Estimates, from a fitted model

# ML-estimated band gap [electronvolts]; ML-estimated highest optical phonon frequency [wavenumbers]; ML-estimated volume modulus [GPa]; ML-estimated enthalpy of formation [eV/atom]; ML-estimated melting point [kelvin]
ErS9V3 0.78 470 46 -1.12 1237
Cs2AgBiBr3.25I2.75 2.09 170 21 -1.13 810
Eu2Mo3O6Se6 1.28 710 44 -1.65 1065
Bi0.26Dy0.74VO4 2.90 900 130 -2.83 1717
monoclinic OP2 (No. 15) 2.20 820 17 -0.87 762
Sb2Se6SnTl2 0.90 210 26 -0.35 746
monoclinic Cr4Ni2O11 (No. 15) 1.14 890 79 -1.77 1367
Mn2.91In0.09O4 1.99 660 160 -2.03 1739
Ag2Ga0.9Sc0.1AlTe4 1.70 310 42 -0.40 1053
Ag3Sb0.8As0.2Se4 0.78 250 37 -0.14 824
MgW0.9Te0.1O4 3.90 920 150 -2.53 1722
AgCuIn2S4 1.54 330 59 -0.57 1257
Sr2Ag0.1Sb0.9Te3N 0.68 510 33 -0.94 1101
Ca2Bi4Cl2O7 2.62 570 53 -1.92 1290
Sc2Se2.56S0.44 1.44 310 59 -1.93 1786
Cs3Ga2La3S9 3.42 380 28 -1.85 1432